ML-r2SCAN with HSE06 band edges gives a TiPdGe contact to CdSe(000-1) (remark: this method failed a lab check) an n-type Schottky barrier height of 0.16 eV.